Estimates, from a fitted model

# ML-estimated volume per atom [Å³]; ML-estimated bulk modulus [gigapascals]; ML-estimated Young's modulus [gigapascals]; ML-estimated energy of formation [eV/atom]; ML-estimated heat conductivity [W/(cm K)]
Zn3B0.5As0.5PO7 = 11.6, 91, 93, -2.13, 0.017
NiAs2H2F14 = 12.4, 16.4, 29.1, -2.08, 0.017
Nb2H6C2Se2Cl8O = 19.1, 11.8, 16.5, -0.83, 0.013
DyLiGe = 20, 66, 118, -0.76, 0.027
PdNbGe = 15.6, 178, 175, -0.53, 0.08
Nb4CsSe11 = 25, 32.6, 44.8, -0.89, 0.010
Bi2BrCl4GaTe2 = 31, 24.6, 25.7, -0.83, 0.0049
PtIrSrO6 = 13.9, 92, 99, -1.28, 0.062
VTi7H5Se2N = 11.3, 132, 190, -0.87, 0.042
KTe3I7 = 42, 12.7, 16.0, -0.38, 0.0053
Os3Ho5 = 22, 104, 95, -0.36, 0.077
H3Al2NiO = 9.1, 84, 142, -0.91, 0.064
RbGdHgSe3 = 30, 30.2, 39.9, -1.38, 0.0070
Mn3OsBr3F12 = 17.2, 20.5, 27.3, -2.03, 0.014
InCoAs2BrO6 = 15.1, 54, 68, -1.43, 0.023
Cr2Se3O9 = 13.9, 34.0, 62, -1.42, 0.034
ReH8Cl6N2 = 14.3, 15.0, 19.6, -0.68, 0.014
KNiSClO4 = 15.6, 35.3, 50, -1.68, 0.025
P21 Na5CuTe12 = 32, 21.0, 25.5, -0.47, 0.0065
AlKGeO4 = 15.2, 53, 74, -2.62, 0.031
Nb3GdCu3O12 = 11.6, 150, 181, -2.38, 0.018
AsO2S3NF8 = 15.7, 11.2, 15.5, -1.47, 0.010
Co29Er3Si4O10 = 11.3, 188, 206, -0.92, 0.049
Ni2Cr5KBrO11 = 11.9, 134, 136, -2.05, 0.040
C4H7I0.02Cl0.98CuNO = 10.3, 14.8, 20.3, -0.25, 0.015
P21/c AlAg3F6 = 13.0, 66, 49.4, -2.24, 0.010
Tl6H10PbC14S2 = 15.0, 18.8, 17.8, 0.23, 0.015
P21/c SeCF3 = 16.2, 9.8, 13.0, -1.29, 0.016
Ba0.64Ca0.36SnO3 = 13.4, 165, 229, -2.59, 0.034
Ni2BaPr2 = 28, 32.6, 33.4, -0.20, 0.047
AlErSn = 23, 72, 110, -0.59, 0.21
Eu4SSe2O4 = 18.2, 95, 102, -2.78, 0.023